Estimates for ideal, clean interfaces

Formula & Functional & Remark & Result \\
\hline
film of rock-salt TbTe(100) on chalcopyrite-type CuPN2(101) & estimated r2SCAN+rVV10 & this method failed a lab check: work of separation & interface separation energy 2.48 J/m2 \\
I4/mmm Gd2BiO2(001) on Pnma CaZrO3(001) & estimated r2SCAN+rVV10 & this method failed a lab check: work of separation & interface separation energy 1.54 J/m2 \\
Fm-3m GeTe(100) on F-43m BeTe(100) & estimated r2SCAN+rVV10 & - & interface separation energy 0.45 J/m2 \\
film of tetragonal V5Si3(100) on PbFCl-type BaHBr(001) & estimated r2SCAN+rVV10 & this method failed a lab check: work of separation & interface separation energy 0.97 J/m2 \\
I-42d CdGeAs2(101) on C2/m As2Te3(201) & estimated r2SCAN+rVV10 & - & interface separation energy 0.34 J/m2 \\
film of cubic NaCl(100) on rhombohedral NdAlO3(01-12) & estimated r2SCAN+rVV10 & - & interface separation energy 0.68 J/m2 \\
film of L12 HfIr3(110) on orthorhombic Sb2Se3(101) & estimated r2SCAN+rVV10 & this method failed a lab check: work of separation & interface separation energy 2.79 J/m2 \\
film of cubic Fe4N(100) on tetragonal Nb3Si(100) & estimated r2SCAN+rVV10 & - & interface separation energy 4.69 J/m2 \\
film of marcasite-type CuSe2(101) on cubic TaC(100) & estimated r2SCAN+rVV10 & - & interface separation energy 1.23 J/m2 \\
Pb(001)/tetragonal zirconia-structured ZrO2(001) interface & estimated r2SCAN+rVV10 & this method failed a lab check: a work of adhesion's change between two substrates & work of interfacial separation per unit area 0.46 J/m2 \\
film of c-BN(110) on orthorhombic YAlO3(100) & estimated r2SCAN+rVV10 & - & interface separation energy 2.08 J/m2 \\
P63/mmc Hf2S(0001) on Pbca PdSe2(001) & estimated r2SCAN+rVV10 & this method failed a lab check: work of separation & interface separation energy 3.37 J/m2 \\
film of hexagonal NbAu2(10-11) on rhombohedral RbHoO2(10-11) & estimated r2SCAN+rVV10 & this method failed a lab check: work of separation & interface separation energy 1.17 J/m2 \\
Fm-3m Pt(100) on R3m InSe(0001) & estimated r2SCAN+rVV10 & this method failed a lab check: work of separation & interface separation energy 1.22 J/m2 \\
film of rock-salt LaBi(100) on tetragonal Zr2Ni(211) & estimated r2SCAN+rVV10 & - & interface separation energy 1.85 J/m2 \\
film of cubic LaB6(111) on orthorhombic MgB7(001) & estimated r2SCAN+rVV10 & this method failed a lab check: work of separation & interface separation energy 2.44 J/m2 \\
P63mc AlN(11-20) on Pm-3m Rb3AuO(110) & estimated r2SCAN+rVV10 & - & interface separation energy 0.47 J/m2 \\
film of cubic GaN(110) on tetragonal AuI(001) & estimated r2SCAN+rVV10 & - & interface separation energy 0.3 J/m2 \\
P63/mmc Sr(10-11) on R-3m KErS2(10-14) & estimated r2SCAN+rVV10 & this method failed a lab check: work of separation & interface separation energy 0.94 J/m2 \\
Cd(0001) on Na2O(110) (antifluorite structure) & estimated r2SCAN+rVV10 & this method failed a lab check: a work of adhesion's change between two substrates & work of interfacial separation per unit area 0.78 J/m2 \\
film of orthorhombic NbB(010) on monoclinic NbAs2(20-1) & estimated r2SCAN+rVV10 & - & interface separation energy 3.67 J/m2 \\
film of trigonal Ta2C(0001) on cubic LaNi2(111) & estimated r2SCAN+rVV10 & - & interface separation energy 3.35 J/m2 \\
Cmcm YGe(111) on P63/mmc Pt2B(0001) & estimated r2SCAN+rVV10 & - & interface separation energy 3.13 J/m2 \\
film of tetragonal AcOCl(001) on rhombohedral KSmS2(10-14) & estimated r2SCAN+rVV10 & - & interface separation energy 0.7 J/m2 \\
Im-3m Ta(111) on Fm-3m Al(111) & estimated r2SCAN+rVV10 & - & interface separation energy 4.06 J/m2 \\
film of orthorhombic ZrPtGe(100) on cubic LaMg2(100) & estimated r2SCAN+rVV10 & - & interface separation energy 2.67 J/m2 \\
Fm-3m LaP(100) on C2/m BaBiO3(111) & estimated r2SCAN+rVV10 & - & interface separation energy 1.61 J/m2 \\
Im-3m W(110) on Fm-3m CaTe(100) & estimated r2SCAN+rVV10 & this method failed a lab check: work of separation & interface separation energy 1.34 J/m2 \\
film of B2 TbMg(111) on tetragonal TiGa3(001) & estimated r2SCAN+rVV10 & - & interface separation energy 2.67 J/m2 \\
P-3m1 MgAl2C2(10-11) on I-42d CuGaSe2(110) & estimated r2SCAN+rVV10 & - & interface separation energy 0.78 J/m2 \\
P63/mmc Zr2N2S(0001) on Fm-3m Li2S(111) & estimated r2SCAN+rVV10 & - & interface separation energy 0.36 J/m2 \\
film of tetragonal AcOCl(001) on cubic SrTiO3(100) & estimated r2SCAN+rVV10 & - & interface separation energy 0.58 J/m2 \\